Approximate values from a learned model for possibly hypothetical materials (not first-principles results):

Calculations on Sn₃Bi₂Pt₄O₁₅ [C2/m] with ML-r²SCAN yield a polaron effective mass m*p (electron) of 1.58 mₑ.

With ML-r²SCAN, we obtain for Sr₃Ga₃N₅ [C2/c] a polaron effective mass m*p (electron) of 0.274 mₑ.

With ML-r²SCAN, we obtain for Ba6Ti3Te2O18 [I4mm] a polaron effective mass m*p (electron) of 2.18 mₑ.

With ML-r²SCAN, we obtain for Na3BF6 [P21/c] a polaron effective mass m*p (electron) of 2.47 mₑ.

Calculations on SrPr2ZrO6 [R3] with ML-r²SCAN yield a polaron effective mass m*p (electron) of 1.07 mₑ.

With ML-r²SCAN, we obtain for Ba4CaTeO8 [Cmmm] a polaron effective mass m*p (electron) of 1.09 mₑ.

Calculations on YMgLiP₂ [P3m1] with ML-r²SCAN yield a polaron effective mass m*p (electron) of 0.60 mₑ.

With ML-r²SCAN, we obtain for Cd₂As₃Cl [C2/c] a polaron effective mass m*p (electron) of 0.281 mₑ.

With ML-r²SCAN, we obtain for Sr₅As₃F [I4/mcm] a polaron effective mass m*p (electron) of 0.281 mₑ.

Calculations on Pb2CoO2Cl2 [C2/m] with ML-r2SCAN+rVV10 and r2SCAN yield a polaron effective mass m*p (electron) of 1.87 mₑ.

With ML-r2SCAN+rVV10 and r2SCAN, we obtain for SbAs3Se6 [P21/m] a polaron effective mass m*p (electron) of 0.297 mₑ.

With ML-r²SCAN, we obtain for Fr₆Si₂O₇ [P2₁/c] a polaron effective mass m*p (electron) of 0.81 mₑ.

Calculations on Te₂Se₂O₃ [P6̄2c] with ML-r²SCAN yield a polaron effective mass m*p (electron) of 0.92 mₑ.

With ML-r²SCAN, we obtain for germanium(IV) sulfide [Fd3̄m] a polaron effective mass m*p (electron) of 0.43 mₑ.

With ML-r²SCAN, we obtain for Ca₅Si₃W₂F₃₀ [P4/nmm] a polaron effective mass m*p (electron) of 8.9 mₑ.

With ML-r²SCAN, we obtain for Ba₃ZnO₄ [Pmc2₁] a polaron effective mass m*p (electron) of 1.04 mₑ.

With ML-r²SCAN, we obtain for K₂CaH₄ [I4/mmm] a polaron effective mass m*p (electron) of 1.99 mₑ.

Calculations on SrY₂Si₂O₇F₂ [P1̄] with ML-r²SCAN yield a polaron effective mass m*p (electron) of 1.14 mₑ.

Calculations on Ca₂YAl₃VN₇ [Pnc2] with ML-r²SCAN yield a polaron effective mass m*p (electron) of 4.1 mₑ.

Calculations on KAs4N7 [Pnma] with ML-r²SCAN yield a polaron effective mass m*p (electron) of 0.71 mₑ.

Calculations on K₄MnBr₆ [R3̄c] with ML-r2SCAN+rVV10 and r2SCAN yield a polaron effective mass m*p (electron) of 0.74 mₑ.

With ML-r²SCAN, we obtain for BaPdTeO₆ [C2/m] a polaron effective mass m*p (electron) of 5.0 mₑ.

Calculations on Sr₂Ca₂Mg₃F₁₄ [Cm] with ML-r²SCAN yield a polaron effective mass m*p (electron) of 2.00 mₑ.

With ML-r²SCAN, we obtain for Cs₆Ge₂O₇ [Cmc2₁] a polaron effective mass m*p (electron) of 0.87 mₑ.